Surrogate-model predictions

compound, functional, remark, work of separation [J/m²]
Pm-3n Nb3Pt(110) on R-3m RbTbS2(10-14), surrogate r2SCAN+rVV10, this method failed a lab check: work of separation, 1.7
rhombohedral InSe(0001) covered by tetragonal PtS(100), surrogate r2SCAN+rVV10, -, 0.6
trigonal Sb2Te(0001) covered by orthorhombic ZrSi2(021), surrogate r2SCAN+rVV10, -, 0.9
Pm-3m BaNbO3(100) on P4/nmm ZrS(001), surrogate r2SCAN+rVV10, -, 1
tetragonal CaZnF4(112) covered by orthorhombic YF3(101), surrogate r2SCAN+rVV10, -, 0.9
orthorhombic Ba2ZnAs2(110) covered by orthorhombic K2Se3(110), surrogate r2SCAN+rVV10, -, 0.9
P63/mmc Be(0001) on Fm-3m Yb(100), surrogate r2SCAN+rVV10, -, 2.4
cubic YNiSb(100) covered by cubic Ti2C(100), surrogate r2SCAN+rVV10, this method failed a lab check: work of separation, 2.4
Pt(111) on a K-terminated KMgF3(001) (cubic perovskite structure) substrate, surrogate r2SCAN+rVV10, this method failed a lab check: a work of adhesion's change between two substrates, 0.4
orthorhombic SrCaSi(001) covered by cubic DyH2(111), surrogate r2SCAN+rVV10, this method failed a lab check: work of separation, 1
monoclinic MoO2(010) covered by orthorhombic CrB(010), surrogate r2SCAN+rVV10, -, 3
Cmcm CrB(010) on Fd-3m MgSc2S4(100), surrogate r2SCAN+rVV10, this method failed a lab check: work of separation, 1.4
P4/mmm MnAl(001) on P-4m2 Si3Ge(110) [diamond structure (100)], surrogate r2SCAN+rVV10, this method failed a lab check: work of separation, 3.2
tetragonal ZnAl2Se4(100) covered by rhombohedral La4Ti3O12(10-14), surrogate r2SCAN+rVV10, -, 0.5
cubic Ba2MgWO6(100) covered by cubic BaZrO3(100), surrogate r2SCAN+rVV10, -, 2.7
hexagonal V2GaC(10-10) covered by cubic Pd16S7(110), surrogate r2SCAN+rVV10, -, 2.3
Pnma Cr3C(010) on P4/mmm CoPt(001), surrogate r2SCAN+rVV10, -, 5.8
monoclinic TiO(201) covered by cubic ThSe(100), surrogate r2SCAN+rVV10, -, 1.8
trigonal PtSe2(0001) covered by cubic InTe(100), surrogate r2SCAN+rVV10, -, 0.4
rhombohedral SbI3(01-12) covered by tetragonal MoO2(001), surrogate r2SCAN+rVV10, this method failed a lab check: work of separation, 0.7
orthorhombic BaCu4S3(011) covered by tetragonal BaSrTi2O6(100) [perovskite (110)], surrogate r2SCAN+rVV10, -, 0.7
I4/mcm CuAl2(110) on P-6m2 InSe(0001), surrogate r2SCAN+rVV10, this method failed a lab check: work of separation, 0.5
cubic RbCl(100) covered by hexagonal ScB2(10-11), surrogate r2SCAN+rVV10, this method failed a lab check: work of separation, 0.6
tetragonal TiAl3(112) covered by orthorhombic HfSi(210), surrogate r2SCAN+rVV10, -, 3
cubic PbSe(100) covered by tetragonal Ba2SnO4(001), surrogate r2SCAN+rVV10, -, 0.9
Pm-3m Ti3AlC(100) on Fm-3m KH(100), surrogate r2SCAN+rVV10, this method failed a lab check: work of separation, 0.9
hexagonal LaGa2(0001) covered by tetragonal CuAl2(110), surrogate r2SCAN+rVV10, -, 2.3
orthorhombic P(010) covered by orthorhombic Cu3Al(100), surrogate r2SCAN+rVV10, this method failed a lab check: work of separation, 1
orthorhombic BaSiO3(001) covered by cubic LuPd(110), surrogate r2SCAN+rVV10, this method failed a lab check: work of separation, 1.5
Ga(010) on O-ended PdCoO2(0001) (delafossite structure), surrogate r2SCAN+rVV10, "this method has passed no lab check, and failed one on pairs that react", 3.2
I41md NbP(001) on Fd-3m YNi2(100), surrogate r2SCAN+rVV10, -, 3.6
monoclinic In2Ge2O7(110) covered by tetragonal NbRu(101), surrogate r2SCAN+rVV10, this method failed a lab check: work of separation, 2.6